Learned estimates of DFT results for possibly hypothetical materials (not first-principles results)

When TaIn5Fe2 (P4/nmm, no. 129) is calculated with ML-r2SCAN meta-GGA, the estimated band gap is 0.0 eV.

We ran ML-r²SCANh on Mg3ZnSn3As6Se (R3, no. 146) and found that its electronic permittivity is 9.

When hexagonal ZnO (11-20)/rhombohedral KPrTe2 (10-14) is calculated with ML-r²SCAN+rVV10 with HSE06 band edges (remark: 4f levels left out), the valence offset (film less substrate) is -2.0 eV.

We ran ML-r²SCAN+rVV10 on amorphous Zr59Mg41 oxide (remark: a learned potential made the glass) and found that its Young's modulus is 136 GPa.

When SrZn3Ti4O12 (Im-3, no. 204) is calculated with ML-HSE06 hybrid DFT, the estimated band gap is 3.6 eV.

When Y4GaTe3 (Cmcm, no. 63) is calculated with ML-DFT (PBEsol), the phonon-limited resistivity at 300 K is 39 μΩ cm.

When Cu3Au (111) on FeB-structured TiSi (001) is calculated with ML-r²SCAN+rVV10 (remark: this method failed a lab check), the work of separation is 2.8 J/m².

We ran ML-r²SCAN+rVV10 with HSE06 band edges on Pd(111) on Sn-ended SrSnO3(010) (orthorhombic perovskite structure) and found that its electron barrier is 1.5 eV.

When MgAu2HfO4 (Pbcn) is calculated with ML-r²SCAN+rVV10, the estimated band gap is 2.0 eV.

We ran ML-r2SCAN meta-GGA on the (100) surface of Ba2CaPt4Ga3 (P-4m2) and found that its surface energy is 0.8 J/m2.

When LaVPPt (C222, no. 21) is calculated with ML-r2SCAN meta-GGA, the plasma frequency is 2.4 eV.

We ran ML-RPBE on the (0 1 0) V4AlSi2As5 surface (Cmm2, no. 35) and found that its adsorption energy of H by RPBE is -0.1 eV.

When the point defect V_O in CaLa2O4 (P63/mmc, no. 194) is calculated with ML-DD-RSH-CAM (remark: further charges may be stable), the transition level above valence band (+1/0) is 5.0 eV.

We ran ML-r2SCAN meta-GGA on NiSb2 in contact with c-BN (110) and found that its interface energy is 3.8 J/m².

We ran ML-r2SCAN meta-GGA on Lu and V on each other's sites in LuVSe4 (I41/amd) (charge: 0) and found that its energy to exchange two nearby atoms is 2.9 eV.

We ran an ML model of the study of a defect (r²SCAN, against HSE06's band edges) on the point defect V_Sc in NiSc24Se24S23 (P1, no. 1) (remark: further charges may be stable) and found that its defect's formation energy in mid-gap, under the growth that favours it is 1.4 eV.

We ran ML-r²SCAN, quasi-harmonic to first order on Li4Ta3AgTeSe6 (Imm2, no. 44) and found that its mean linear thermal expansion at 300 K by r2SCAN is 14 10⁻⁶/K.

When tetragonal YPO4 (100)/pyrochlore Ca2Nb2O7 (110) is calculated with ML-r²SCAN+rVV10 with HSE06 band edges, the valence offset (film less substrate) is -2.0 eV.

We ran ML-HSE06+SOC on the Si0.46875Ge0.53125/Ge0.875Sn0.125 heterojunction on a (001) Ge substrate (remark: this method failed a lab check) and found that its hole barrier from the first layer into the second is -0.5 eV.

We ran ML-r²SCAN+rVV10 with HSE06 band edges on In (101) on fluorite-structured PbF2 (111) and found that its electron barrier is 1.8 eV.

We ran ML-r²SCAN with HSE06's shift on glassy TaSbSe (atomic ratio Ta:Sb:Se = 74:18:8) (remark: a learned potential made the glass; this method failed a lab check) and found that its estimated Tauc gap is 2.6 eV.

We ran ML-RPBE on the (21-30) zirconium disulfide surface (P63/mmc, no. 194) and found that its adsorption energy of H by RPBE is 0.3 eV.

We ran ML-r2SCAN meta-GGA on MgAs2O6 (P-31m) (at 300 K) and found that its isotopically pure lattice thermal conductivity is 20 W/(m K).

When Ag2AlRhO4 (C2/m, no. 12) is calculated with ML-r2SCAN meta-GGA, the mean lattice thermal conductivity with one isotope of each element at 300 K by the Boltzmann equation in r2SCAN is 38 W/(m K).

When molybdenum(VI) oxide (R3c, no. 161) is calculated with ML-r2SCAN meta-GGA, the electronic permittivity by r2SCAN is 5.2.

We ran ML-r2SCAN meta-GGA on CsLi6TaO6 (R-3m, no. 166) and found that its static permittivity is 12.

When glassy In–Ti–O (19.8 at.% In, 16.8 at.% Ti and 63.4 at.% O) is calculated with ML-r2SCAN meta-GGA (remark: a learned potential made the glass), the static dielectric constant is 22.

When Zn (0001) on ruthenium diboride-structured OsB2 (110) is calculated with ML-r²SCAN+rVV10 (remark: this method failed a lab check), the work of separation is 2.0 J/m².

When the NbN (100)/ML PtSe2 contact is calculated with ML-r²SCAN+rVV10 with HSE06 band edges (remark: this method failed a lab check), the electron barrier is 0.7 eV.

When Li11N4H (P63mc, no. 186) (300 K) is calculated with ML-r2SCAN meta-GGA, the isotopically pure lattice thermal conductivity is 4 W/(m K).

When TlRhO2(OH)2 (P21) is calculated with ML-HSE06 hybrid DFT, the estimated band gap is 1.9 eV.

We ran ML-r2SCAN meta-GGA on Zr5Sn2Te (I4/mcm, no. 140) and found that its shear modulus is 59 GPa.